Please note that all values here are machine-learned estimates of the indicated method's results, not actual calculations or measurements. Some random noise has been added.

This section concerns the Cu(111)/Al2O3(11-20) (corundum type) junction incorporating 0.16 ML of Cl (remark: this method failed a lab check: a work of adhesion's change between two substrates), whose relaxed work of adhesion in surrogate r2SCAN+rVV10 is 0.64 J m-2.
The surrogate r²SCAN film-substrate work of separation (including relaxation, with the impurity remaining on the surface where it is more stable) for a layer of Cu(111) on a substrate of shcherbinaite-structured V2O5(001) with a sheet density of 6.1e14 Al atoms per cm² sandwiched between them (remark: not checked against measurements) is 1.3 J m-2.
For Ag(111) bonded to spinel-structured MgAl2O4(001) with 2.3 N atoms per square nanometre in between (remark: not checked against measurements), the work of separation (relaxed, with the impurity staying on whichever surface gives the lower energy) expected from surrogate r²SCAN is 0.4 J m-2.
If surrogate r²SCAN is used for the interface between Au(111) and scheelite-structured SrMoO4(001) containing an amount of C equivalent to 0.93 ML (remark: not checked against measurements), the resulting work of separation is about 0.0 J m-2.
What does surrogate r2SCAN+rVV10 give for the relaxed work of separation (impurity left on the energetically preferred surface) of the Hf(0001)/Hf-terminated aluminium diboride-structured HfB2(0001) interface with 3.4 atoms of O per square nanometre (remark: this method has passed no lab check, and failed one on pairs that react)? about 3.6 J m-2.
Property: work of separation; system: a layer of Zn(0001) on a substrate of rhombohedral trifluoride-structured AlF3(11-20) with S at 12.3 atoms per nm² sandwiched between them (remark: this method failed a lab check: a work of adhesion's change between two substrates); surrogate r2SCAN+rVV10 value: 0.1 J m-2.
The predicted interfacial work of separation (both surfaces relaxed, impurity retained by the one that binds it more strongly) for Pd(111)/orthorhombic perovskite-structured SrSnO3(001) with C at a dose of 1.4e15 cm^-2 between film and substrate (remark: not checked against measurements), using surrogate r²SCAN, is 1.3 J m-2.
When Ti-terminated aluminium diboride-structured TiB2(0001) coated with Al(001), with S at 1/3 monolayer coverage at the boundary (remark: this method has passed no lab check, and failed one on pairs that react) is treated with surrogate r2SCAN+rVV10, the work of separation is 1.71 J m-2.
At the surrogate r²SCAN level, the work of separation for the Ru(0001)-on-rock salt-structured SrO(001) interface carrying 1/2 ML of H (remark: not checked against measurements) is 0.6 J m-2.
